Surrogate-model predictions

| Formula | Space group | System | Functional | Result |
|---|---|---|---|---|
| h-BN | - | Zr on B's site next to Zr on B's site | ML-estimated HSE06 | binding energy in the neutral charge state 1.66 eV |
| Ge-I | - | P_Ge-Cr_i complex | surrogate HSE06 | energy lowering upon pairing, P_Ge(+1) + Cr_i(+1) → P_Ge–Cr_i(+2) -0.19 eV |
| monoclinic HfO2 | - | Te in place of one O atom paired with a F interstitial | surrogate HSE06 | binding energy associated with Te_O(+2) + F_i(-1) → Te_O–F_i(+1) 1.93 eV |
| C-type Y2O3 | - | Zr substituting for Y and a single In atom replacing Y on neighbouring sites | ML-HSE06 | binding energy of the complex formed via In_Y(-1) + Zr_Y(0) → In_Y–Zr_Y(-1) 0.56 eV |
| wurtzite ZnO | P63mc | Nb_Zn-Fe_i pair | estimated HSE06 | neutral binding energy 0.23 eV |
| alpha-quartz SiO2 | P3221 | complex of phosphorus at an oxygen site and scandium at a silicon site | ML-predicted HSE06 | binding energy of the 0 complex 1.86 eV |
| bixbyite Sc2O3 | - | complex of Hf substituting for Sc and substitutional In on the Sc site at nearest-neighbour separation | ML-HSE06 | binding energy (attraction positive) for Hf_Sc(-1) + In_Sc(-1) → Hf_Sc–In_Sc(-2) 0.26 eV |
| wurtzite GaN | - | substitutional Mo on the Ga site as a nearest neighbour of a single Cl atom replacing N | estimated HSE06 | binding energy for Cl_N(0) + Mo_Ga(0) → Cl_N–Mo_Ga(0) 0.83 eV |
| zinc-blende ZnS | - | F atom at an interstitial site beside a S_Zn substitution | surrogate HSE06 | reaction energy gain for S_Zn(+1) + F_i(-1) → S_Zn–F_i(0) 1.14 eV |
| c-Si | - | chlorine interstitial paired with interstitial sodium | surrogate HSE06 | complex binding energy for total charge 0 0.6 eV |
| 2H-MoS2 | P63/mmc | Ca_Mo-N_S pair | surrogate HSE06 | fixed-charge binding energy (q = -2) 0.35 eV |
| 4H-SiC | P63mc | Pt occupying one Si site and Ga occupying one Si site on neighbouring sites | estimated HSE06 | binding energy associated with Ga_Si(-1) + Pt_Si(+1) → Ga_Si–Pt_Si(0) 0.49 eV |
| m-ZrO2 | - | nearest-neighbour pair of the Nb_Zr substitutional defect and one Ba atom in place of a host Zr atom | surrogate HSE06 | fixed-charge binding energy (q = -1) 0.64 eV |
| C | Fd-3m | S-on-C substitution next to an extra Cl atom between lattice sites | ML-estimated HSE06 | binding energy (positive if they attract) (between neutral defects) 2.31 eV |
| α-quartz GeO2 | - | first-neighbour pair formed by Al occupying one Ge site and a single W atom replacing Ge | estimated HSE06 | binding energy, neutral complex from neutral partners 3.01 eV |
| bixbyite In2O3 | - | Be on In's site next to C on In's site | surrogate HSE06 | stabilization energy of the pair in Be_In(0) + C_In(+1) → Be_In–C_In(+1) 1 eV |
| sapphire (Al2O3) | - | single Ba atom replacing Al and a single Ba atom replacing Al side by side | ML-estimated HSE06 | pair binding energy (Ba_Al(+1) + Ba_Al(+1) → Ba_Al–Ba_Al(+2)) 1.37 eV |
| antiferrodistortive SrTiO3 | - | Ni replacing a Ti atom beside substitutional Na on the Sr sublattice | estimated HSE06 | binding energy (positive if they attract) (Fermi level at the conduction band's bottom) -0.19 eV |
| InGaZnO4 | P2/m | Sn in place of one Ga atom beside Li substituting for Ga, an ordered alloy | ML-predicted HSE06 | binding energy (positive if they attract) (Li_Ga(0) + Sn_Ga(+1) → Li_Ga–Sn_Ga(+1)) 0.24 eV |
| beta-Si3N4 | P63/m | Ca on Si's site next to P on Si's site | ML-HSE06 | binding energy (positive if they attract) (Ca_Si(-1) + P_Si(+1) → Ca_Si–P_Si(0)) 1.26 eV |
| rutile SnO2 | - | Y substituting for Sn next to substitutional Zn on the Sn site | ML-HSE06 | complex binding energy with E_F at the valence band's top 0.87 eV |
| fluorite CaF2 | - | As on Ca's site next to Si on Ca's site | ML-HSE06 | binding energy (positive if they attract) (Fermi level at mid-gap) 0.33 eV |
| rock-salt MgO | - | B on Mg's site next to Fe on Mg's site | estimated HSE06 | binding energy (positive if they attract) (B_Mg(+1) + Fe_Mg(+2) → B_Mg–Fe_Mg(+3)) 0.08 eV |
| β-Ga2O3 | - | carbon in place of one gallium atom paired with an extra, interstitial chromium atom | ML-predicted HSE06 | neutral-state association energy 1.75 eV |